Machine-learning estimates, not calculations

Ge migration by the vacancy mechanism in ZrO2 (P42/nmc) (tetragonal, on Zr's site, paired with a vacancy of Zr, charge -4) was studied in ML-r2SCAN, where its migration barrier equals 2.79 eV. Ga hopping between interstitial positions in GeO₂ (P4₂/mnm, no. 136) (rutile, q=+3) was studied in estimated r2SCAN, where its migration barrier equals 0.29 eV. W hopping between interstitial positions in SrTiO₃ (I4/mcm, no. 140) (tetragonal, q=+3) was studied in ML-HSE06, where its migration barrier equals 2.27 eV. Diffusion of C-site vanadium via C vacancies in SiC (P6₃mc, no. 186) (4H, q=-1) was studied in surrogate HSE06, where its migration barrier equals 4.53 eV. Within ML-predicted r2SCAN, B hopping between interstitial positions in WSe₂ (P6₃/mmc, no. 194) (bulk 2H, q=+1) is found to have a migration barrier of 1.06 eV. N migration by the interstitial mechanism in HfSiO4 (I41/amd) (zircon-type, charge -1) was studied in estimated r2SCAN, where its migration barrier equals 1.21 eV. Within surrogate r2SCAN, Pd hopping between interstitial positions in HfO₂ (Pca2₁, no. 29) (polar orthorhombic, q=+2) is found to have a migration barrier of 2.23 eV. Within ML-predicted r2SCAN, diffusion of O-site Cl via O vacancies in Y₃Al₅O₁₂ (Ia3̄d, no. 230) (garnet, q=+1) is found to have a migration barrier of 3.5 eV. Within ML-r2SCAN, diffusion of Sc-site Ca via Sc vacancies in Sc₂O₃ (Ia3̄, no. 206) (bixbyite, q=-4) is found to have a migration barrier of 2.49 eV. Within ML-r2SCAN, diffusion of Ni-site Pt via Ni vacancies in Ni (Fm3̄m, no. 225) (fcc) is found to have a migration barrier of 1.42 eV. Ta hopping between interstitial positions in GaAs (F4̄3m, no. 216) (zinc-blende, q=+1) was studied in ML-r2SCAN, where its migration barrier equals 1.57 eV. Within ML-r2SCAN, Se migration by the vacancy mechanism in Ru (P63/mmc) (hcp, on Ru's site, paired with a vacancy of Ru) is found to have a migration barrier of 2.03 eV. Diffusion of Si-site I via Si vacancies in CoSi₂ (Fm3̄m, no. 225) (fluorite-type) was studied in ML-estimated r2SCAN, where its migration barrier equals 2.1 eV. Ru migration by the interstitial mechanism in GaSb (F-43m) (zinc-blende, charge 0) was studied in surrogate r2SCAN, where its migration barrier equals 0.73 eV. Within surrogate r2SCAN, Zr migration by the vacancy mechanism in TiN (Fm-3m) (rock-salt, on N's site, paired with a vacancy of N) is found to have a migration barrier of 3.75 eV. Si migration by the interstitial mechanism in CdTe (F-43m) (zinc-blende, charge -2) was studied in ML-predicted r2SCAN, where its migration barrier equals 0.8 eV. Within estimated r2SCAN, diffusion of Ir-site Cd via Ir vacancies in Ir (Fm3̄m, no. 225) (fcc) is found to have a migration barrier of 2.53 eV. Within ML-estimated r2SCAN, Lu hopping between interstitial positions in LaAlO₃ (R3̄c, no. 167) (rhombohedral, q=+3) is found to have a migration barrier of 2.3 eV. Fe migration by the interstitial mechanism in ZnSe (F-43m) (zinc-blende, charge 0) was studied in ML-r2SCAN, where its migration barrier equals 0.51 eV. Within ML-predicted HSE06, diffusion of Ge-site P via Ge vacancies in Ge (Fd3̄m, no. 227) (diamond-cubic, q=-1) is found to have a migration barrier of 1.59 eV. Diffusion of Pt-site Zr via Pt vacancies in Pt (Fm3̄m, no. 225) (fcc) was studied in ML-r2SCAN, where its migration barrier equals 1.59 eV. Within ML-r2SCAN, diffusion of Ca-site Ta via Ca vacancies in CaF₂ (Fm3̄m, no. 225) (fluorite-type, q=+1) is found to have a migration barrier of 2.7 eV. Ga migration by the interstitial mechanism in YF3 (Pnma) (orthorhombic, charge +3) was studied in ML-estimated r2SCAN, where its migration barrier equals 1.66 eV. Within ML-r2SCAN, N migration by the interstitial mechanism in MgO (Fm-3m) (rock-salt, charge -3) is found to have a migration barrier of 2.05 eV. As hopping between interstitial positions in Ga₂O₃ (C2/m, no. 12) (β-phase, q=+1) was studied in surrogate r2SCAN, where its migration barrier equals 0.55 eV. Within ML-r2SCAN, As migration by the vacancy mechanism in GaN (P63mc) (wurtzite, on Ga's site, paired with a vacancy of Ga, charge -1) is found to have a migration barrier of 2.98 eV. Within ML-predicted r2SCAN, Si hopping between interstitial positions in ZnTe (F4̄3m, no. 216) (zinc-blende, q=+2) is found to have a migration barrier of 0.74 eV. Within ML-estimated r2SCAN, diffusion of Ti-site P via Ti vacancies in Ti (P6₃/mmc, no. 194) (hcp) is found to have a migration barrier of 1.2 eV. C hopping between interstitial positions in SnO₂ (P4₂/mnm, no. 136) (rutile, q=+2) was studied in surrogate HSE06, where its migration barrier equals 1.32 eV. Within ML-predicted HSE06, As hopping between interstitial positions in TiO₂ (I4₁/amd, no. 141) (anatase, q=+3) is found to have a migration barrier of 1.43 eV. Within ML-predicted r2SCAN, I migration by the interstitial mechanism in ZnO (P63mc) (wurtzite, charge +1) is found to have a migration barrier of 0.61 eV. N hopping between interstitial positions in AlAs (F4̄3m, no. 216) (zinc-blende, q=-3) was studied in ML-r2SCAN, where its migration barrier equals 1.57 eV.